These calculated values have been blurred a little, so none is exact.

For Ag diffusing interstitially in rhombohedral YOF (R-3m, No. 166, q=+1), the approximate DFT-r2SCAN Em (3D) is about 2.8 eV.
Turning to a solid solution of palladium in ruthenium at a temperature of 500 K, the approximate DFT-r2SCAN E_seg at the most stable site amounts to -0.56 eV.
For F on O's site next to Mo on In's site in bixbyite In2O3 (Ia-3), we find the approximate DFT-r2SCAN E_rel (lowest found at r = 4.31 Å, q = +4, zero at the nearest pair) to be -0.1 eV.
Here the (2+/0) CTL above the VBM for the Si-Si pair (Si_{Sc}–Si_{Sc}) in cubic Sc2O3 (Ia-3, No. 206) is given by approximate DFT-r2SCAN as 4.42 eV.
For a system consisting of the Ba0.5Sr0.5Hf0.25Sn0.75O3/Ba0.5Sr0.5Zr0.25Ti0.75O3 heterojunction, pseudomorphic on KTaO3(001) (remark: this method failed a lab check: barrier for electrons), the approximate dielectric-dependent hybrid + spin-orbit coupling CBO (second layer relative to the first layer) is about -1.26 eV.
Note that the approximate HSE06 (VASP, unrelaxed, k points: 2, spin orbit: False) electron injection barrier shift for Sn for Si in plane 4 (site 1, with 4 Si as neighbours) at a contact of amorphous Mo0.33Si0.67 on Si, sample 3 is about -0.03 eV.
In approximate DFT-HSE06, the partition energy ΔE_part (Si0.5Ge0.5 − Si) associated with Sb in place of Ge or Si at the interface of Si0.5Ge0.5 on Si(001) (1.69×10¹⁴ per cm²) (remark: the alloy is an ordered stand-in) is about 0.08 eV.
At the approximate DFT-r2SCAN level, the (3-/4-) CTL above the VBM for the H-vacancy pair (H_{i}–Va_{N}) in β-Si3N4 (remark: v_N–H_i(-4) may not be converged; at or just beyond a band edge in HSE06) is 5.21 eV.
When the Hf2Cu/SiGe(100) contact (remark: this method failed its lab check) is treated with approximate r2SCAN with HSE06 band edges, the p-type Schottky barrier is 0.28 eV.
